A fitted model's guesses for known or invented materials:

According to ML-GGA-PBEsol, Ta3RhPt2C (Fd-3m) has a bulk modulus B0 of 288 GPa.
At the ML-HSE level, triclinic P4H4O2Cl2 (P-1, #2) shows a predicted band gap of 4.0 eV.
According to ML-r²SCAN+rVV10, a-Si18.7Al11.9Hf6.7O50.8N11.9 (remark: a learned potential made the glass) has an E-modulus of 125 GPa.
At the ML-HSE level, BiCu3S4 (R3m) shows a predicted band gap of 0.0 eV.
At the ML-r²SCAN on a learned potential's paths level, Fe migration by the interstitial mechanism in Zr2TiFe (Immm) (path: the easiest) shows a migration barrier Em of 0.6 eV.
At the ML-r²SCAN level, copper-gallium-tungsten-boron amorphous alloy (50 at.% Cu, 30 at.% Ga, 12 at.% W and 8 at.% B) (remark: a learned potential made the glass) shows a density of 9.5 g/cc.
According to ML-HSE, Al on Zn's site in Zn2Sn2As3P (C2) (remark: further charges may be stable) has a transition level ε(+/0) measured from the VBM of 1.0 eV.
At the ML-r²SCAN+rVV10 level, P42/mnm RuO2(100) on Pm-3m FeNi3(100) (remark: this method failed a lab check) shows an ideal work of separation (W_sep) of 3.4 J m-2.
According to ML-r²SCAN with HSE06's shift, amorphous gallium-tellurium-selenium (11 at.% Ga, 20 at.% Te and 69 at.% Se) (remark: a learned potential made the glass; this method failed a lab check) has a predicted Tauc optical gap of 1.0 eV.
According to ML-r²SCAN, V2C3 (I-43d) has a ρ(300 K) of 79 μΩ cm.
According to ML-r²SCAN, a neutral S vacancy in NaZnAsS4 (R3) (S-rich) has an energy of formation of 0.9 eV.
At the ML-r²SCAN level, Nb4ZnRu (P4/mmm) shows a bulk modulus B0 of 186 GPa.
According to ML-r²SCAN, triclinic KRbSiI (P-1, #2) has a high-frequency dielectric constant ε∞ (r2SCAN) of 3.8.
According to ML-r²SCAN, AuSb2 on Si(001), with segregated Sc has an interface energy of 0.4 J m-2.
According to ML-r²SCAN+rVV10, monolayer PdS2 on Sn(101) has an unrelaxed separation energy per unit area of 0.4 J m-2.
According to an ML model of a learned potential, amorphous Si82Mg18 oxide has a density of 2.3 g/cc.
At the ML-r²SCAN level, tetragonal CsNiPS4 (I4/mcm, #140) shows a static relative permittivity of 5.5.
At the ML-r²SCAN level, triclinic CdGa2SeS3 (P1, #1) (absolute temperature 300 K) shows an isotopically pure κph of 6 W m⁻¹ K⁻¹.
According to ML-r²SCAN+rVV10, a-Al21.5Si7.5P6.8O64.2 (remark: a learned potential made the glass) has an E-modulus of 95 GPa.
At the ML-r²SCAN level, LiLa2FeO6 (R-3) (remark: without LO-TO splitting) shows a highest optical phonon frequency at Γ of 682 cm⁻¹.
At the ML-r²SCAN level, the (100) facet of monoclinic Pt2SiSn (P2_1/m, #11) shows a surface energy γ of 1.1 J m-2.
According to ML-r²SCAN+rVV10, the (001) surface of Hg4SnSe6 (C222) has an ionisation energy of 5.7 eV.
At the ML model of the study of a defect (r²SCAN+rVV10, against HSE06's band edges, with one trapped carrier's self-interaction removed) level, a S-for-Te substitution in orthorhombic GaTeI (Pnma, #62) (remark: further charges may be stable) shows a defect formation energy for a midgap Fermi level, minimized over the allowed atomic chemical potentials of 0.2 eV.
According to ML-r²SCAN+rVV10 with HSE06 band edges, Ta vacancy in Tl2InTaS5 (I4/mmm) (in the growth that favours it most) (remark: further charges may be stable) has a defect formation energy E^f for a mid-gap Fermi level of 1.6 eV.